Estimated by a model fitted to DFT

According to ML-predicted r2SCAN+rVV10, a film of La10Si8O3(10-10) on Cu2SnTe3(121) has a work of separation of 1.8 J/m2.
At the ML-predicted r2SCAN+rVV10 level, a film of Ag(110) on Ta2C(01-11) shows a work of separation of 2.31 J/m2.
According to ML-predicted r2SCAN+rVV10, P4/mmm CuAu(101) on I-42d ZnSnAs2(101) (remark: this method failed a lab check: work of separation) has a work of separation of 1.19 J/m2.
According to ML-predicted r2SCAN+rVV10, Fm-3m LaH2(110) on Pnma Sr3GeO(100) (remark: this method failed a lab check: work of separation) has a work of separation of 1.12 J/m2.
According to ML-predicted r2SCAN+rVV10, P-31c Ti6O(10-10) on Cmcm SnSe(111) (remark: this method failed a lab check: work of separation) has a work of separation of 3.31 J/m2.
At the ML-predicted r2SCAN+rVV10 level, a film of Nb3B4(001) on trigonal SiO2(10-10) (remark: this method failed a lab check: work of separation) shows a work of separation of 3.4 J/m2.
At the ML-predicted r2SCAN+rVV10 level, a film of Bi2Ru2O7(100) on Nb2Se3(10-1) shows a work of separation of 0.93 J/m2.
At the ML-predicted r2SCAN+rVV10 level, a film of Mo5Ge3(100) on Rb2O(100) (remark: this method failed a lab check: work of separation) shows a work of separation of 1.54 J/m2.
At the ML-predicted r2SCAN+rVV10 level, a film of ZrSi2(021) on Re(0001) shows a work of separation of 4.29 J/m2.
According to ML-predicted r2SCAN+rVV10, a film of Ti3O(0001) on FeAs2(010) (remark: this method failed a lab check: work of separation) has a work of separation of 4.14 J/m2.
According to ML-predicted r2SCAN+rVV10, a film of LaZn5(11-21) on Cu3Al(100) has a work of separation of 2.79 J/m2.
At the ML-predicted r2SCAN+rVV10 level, the YB-terminated YB2(11−21) (aluminium diboride structure)/Cu(001) interface (remark: this method has passed no lab check, and failed one on pairs that react) shows a work of separation of 2.82 J/m2.
According to ML-predicted r2SCAN+rVV10, Pm-3m TmAu(111) on R-3m PtCoO2(11-20) has a work of separation of 3.66 J/m2.
At the ML-predicted r2SCAN+rVV10 level, a film of rhombohedral Ga2O3(01-12) on MgB9N(0001) shows a work of separation of 2.11 J/m2.
At the ML-predicted r2SCAN+rVV10 level, a film of Er2O2Se(0001) on CuAlS2(101) shows a work of separation of 0.72 J/m2.
According to ML-predicted r2SCAN+rVV10, P63/mmc SrAgP(10-14) on Pnma SnSe(100) has a work of separation of 0.73 J/m2.
At the ML-predicted r2SCAN+rVV10 level, a film of NbIr(101) on PbSe(110) (remark: this method failed a lab check: work of separation) shows a work of separation of 1.79 J/m2.
At the ML-predicted r2SCAN+rVV10 level, a film of NaInS2(10-14) on AlInP2(100) [zincblende (110)] shows a work of separation of 0.81 J/m2.
According to ML-predicted r2SCAN+rVV10, a film of Na2HgO2(001) on TiS3(10-1) has a work of separation of 0.34 J/m2.
According to ML-predicted r2SCAN+rVV10, a film of Ru5Si3(100) on As2Te3(100) (remark: this method failed a lab check: work of separation) has a work of separation of 2.82 J/m2.
According to ML-predicted r2SCAN+rVV10, a film of BaSe3(100) on BaTiF6(10-10) has a work of separation of 0.37 J/m2.
According to ML-predicted r2SCAN+rVV10, the SiC(110) (zinc blende structure)/V(110) interface (remark: this method failed its lab check) has a work of separation of 4.48 J/m2.
At the ML-predicted r2SCAN+rVV10 level, a film of BaNbO3(100) on AgScO2(01-12) (remark: this method failed a lab check: work of separation) shows a work of separation of 1.37 J/m2.
At the ML-predicted r2SCAN+rVV10 level, a film of Ti2AlN(10-10) on Rh(111) shows a work of separation of 3.2 J/m2.